Properties predicted by machine learning for possibly hypothetical materials (not simulated directly).

Calculations on orthorhombic CuAl$_2$O$_3$(OH) [#31] with ML-r2SCAN yield a m$_h$* of 6.5 m₀.